Surrogate-model predictions for real and hypothetical materials:

ML-r²SCAN+rVV10 run on ZrAl3(001) [I4/mmm] grown on HfO2(001) [P42/nmc] (remark: this method failed a lab check) finished: work of separation (WoS) = 1.71 J/m2
ML-r²SCAN+rVV10 run on Pt(111) [Fm-3m] grown on Hf5Te4(110) [I4/m] (remark: this method failed a lab check) finished: work of separation (WoS) = 2.78 J/m2
ML-r²SCAN+rVV10 run on YSb(100) [Fm-3m] grown on Y3TaO7(100) [C2221], lattice match 2 (remark: this method failed a lab check) finished: work of separation (WoS) = 0.98 J/m2
ML-r²SCAN+rVV10 run on Fd-3m TiW(111) [bcc (111)] on P4/nmm LaCuOS(102) (remark: this method failed a lab check) finished: work of separation (WoS) = 2.62 J/m2
ML-r²SCAN+rVV10 run on Im-3m Fe(110) on Fm-3m MgO(100) (remark: this method failed a lab check) finished: work of separation (WoS) = 0.91 J/m2
ML-r²SCAN+rVV10 run on Pd3Sn(110) [Pm-3m] grown on ZnGa2Te4(100) [I-4] (remark: this method failed a lab check) finished: work of separation (WoS) = 1.72 J/m2
ML-r²SCAN+rVV10 run on CaTiO3(001) [Pnma] grown on Al(100) [Fm-3m] (remark: this method failed a lab check) finished: work of separation (WoS) = 1.53 J/m2
ML-r²SCAN+rVV10 run on Y5Si3(0001) [P63/mcm] grown on NbO(100) [Pm-3m] (remark: this method failed a lab check) finished: work of separation (WoS) = 2.84 J/m2